Y3InS6 (Pnnm) was studied in ML-hybrid DFT (HSE06), where its predicted band gap equals 1.82 eV. a tetragonal MoSi$_2$(110)/cubic Ge(110) Schottky contact, fit 2 was studied in ML-r2SCAN+rVV10 with HSE06 band edges (remark: this method failed a lab check), where its electron barrier equals 0.70 eV. Within ML-hybrid DFT (HSE06), F substituting for S (FS) in CuSCN (R3m, rhombohedral) (remark: further charges may be stable) is found to have a transition level above valence band (0/-1) of 0.99 eV. RhMo$_2$Al$_3$ (Cmmm, orthorhombic) was studied in ML-DFT (r2SCAN), where its plasma frequency equals 4.22 eV. the interface between Au$_3$Zn and Si(111) was studied in ML-DFT (r2SCAN), where its interface energy equals 0.48 J/m². Within ML-DFT (r2SCAN), a (0001) slab of Mo$_2$Fe$_3$Ti$_{10}$Hf$_5$ (P3, trigonal) is found to have a work function of 3.47 eV. Within ML-r2SCAN+rVV10, InNa$_3$K$_6$Sb$_4$ (P$\bar{1}$, triclinic) (at 300 kelvin) is found to have an isotopically pure lattice thermal conductivity of 0.58 W/(m K). trigonal CaMg$_2$N$_2$(0001) grown on orthorhombic GaO$_2$H(100) was studied in ML-r2SCAN+rVV10 with HSE06 band edges, where its valence offset (film less substrate) equals 3.88 eV.